Machine-learning estimates, not calculations

## rutile GeO2 (space group P42/mnm), single O vacancy and one Mn atom in an interstitial position side by side
ML-HSE06 results
remark: shallow levels aren't counted
E(+1/0) − E_VBM: 3.41 eV

## CaF2 (space group Fm-3m), O on F's site next to Te on F's site
ML-HSE06 results
charge-conserving binding energy for O_F(+1) + Te_F(+2) → O_F–Te_F(+3): 2.32 eV

## LiTaO3 (space group R3c), Br migration by the interstitial mechanism, rhombohedral, charge +1
ML-estimated HSE06 results
kinetic barrier to long-range diffusion: 1.39 eV

## 4H-SiC, interstitially diffusing Ta in charge state +1
ML-r2SCAN results
kinetic barrier to long-range diffusion: 2.41 eV

## diamond-cubic Ge (space group Fd-3m), Sb substituting for Ge immediately neighbouring an extra Cr atom between lattice sites
surrogate HSE06 results
binding energy (positive if they attract) (Sb_Ge(+1) + Cr_i(0) → Sb_Ge–Cr_i(+1)): 0.15 eV

## alpha-quartz SiO2 (space group P3221), Sn on Si's site next to interstitial C
estimated HSE06 results
remark: shallow levels aren't counted
transition level for -1/-2 relative to the VBM: 5.71 eV

## silicon, 1NN complex of Ag on the Si sublattice with Te occupying one Si site
estimated HSE06 results
remark: shallow levels aren't counted
transition level above valence band (0/-1): 0.91 eV

## monoclinic ZrO2, Mo on the Zr site paired with a Zr vacancy with charge -2
ML-r2SCAN results
migration energy: 3.07 eV